Every entry in this file is a machine-learned estimate of what the listed functional would return, not a calculated or measured result. Some random noise has been added.

In the surrogate HSE06 description of the vanadium-on-Zn substitution with the Cu interstitial as its nearest neighbour in ZnO (P63mc), the binding energy (cost of moving the two defects far apart, all species neutral) is about 0.73 eV.
Entry for C at a site normally held by O and Ag occupying one Zn site side by side in wurtzite ZnO (remark: all defects neutral): surrogate HSE06 pair binding energy = about 0.61 eV.
Turning to the nearest-neighbour pair of the H_i defect and one Sb atom in place of a host Mo atom in MoS2 (P63/mmc), the surrogate HSE06 neutral binding energy (referenced to the two isolated neutral defects, positive if pairing is favoured) amounts to about 1.5 eV.
For one Sb atom in place of a host N atom directly beside an interstitial Au atom in bulk hexagonal BN, the pair binding energy (neutral charge states, negative if unbound) expected from surrogate HSE06 is about 0.93 eV.
In this work, the binding energy (cost of moving the two defects far apart, all species neutral) for a defect pair in Ga2O3 (C2/m) with H at an interstitial site next to the Y_Ga substitutional defect at the surrogate HSE06 level is 0.89 eV.
For a single Fe atom replacing Zn in the first coordination shell of one Na atom in an interstitial position in ZnSe (F-43m), the surrogate HSE06 binding energy (cost of moving the two defects far apart, all species neutral) is 1.2 eV.
Question: For substitutional Te on the O site and the Se_O substitutional defect side by side in monoclinic HfO2 (remark: all defects neutral), what is the defect-defect binding energy in surrogate HSE06? Answer: 0.89 eV.
As for the nearest-neighbour configuration of interstitial Al and Te at a site normally held by O in β-Ga2O3 (remark: all defects neutral), the defect-pair binding energy with surrogate HSE06 comes out at -0.83 eV.
The surrogate HSE06 functional places the binding energy (drop in energy from two distant neutral defects to one neutral pair) for Cl on the S sublattice adjacent to interstitial Ti in bulk 2H-MoS2 at 0.3 eV.
What does surrogate HSE06 give for the pair binding energy (energy of the isolated neutral defects minus that of the neutral pair) of interstitial Nb in the first coordination shell of N substituting for O in cuprite Cu2O? 2.13 eV.
Going by surrogate HSE06, the pair binding strength (energy by which the neutral pair lies below its separate neutral constituents) for a single Zn interstitial adjacent to substitutional Bi on the Ge site in rutile GeO2 should be about 0.05 eV.
With exchange and correlation described by surrogate HSE06, the binding energy (neutral pair relative to its separate neutral parts, positive if bound) for the Ta-on-Ge substitution adjacent to W substituting for Ge in quartz-type GeO2 is 2.6 eV.
The surrogate HSE06 data give the defect-pair binding energy (all species neutral, positive for attraction) for the 1NN complex of a single Pd atom replacing Zn with the Cu interstitial in zinc-blende ZnS as about 2.1 eV.
Within the surrogate HSE06 approximation, the neutral complex binding energy for the product of a single Au interstitial falling into the N vacancy in BN (P63/mmc) takes the value about 5.0 eV.
